crystal  symmetry  case  functional  remark  result
Ca4LaO(BO3)3  Cm  Li on Ca's site  ML-r²SCAN with HSE06 band edges  further charges may be stable  transition level above valence band (0/-1) 1.41 eV
Au impurity in Al at T = 650 K  -  -  ML-DFT (r2SCAN)  -  free energy of segregation to grain boundaries -0.44 eV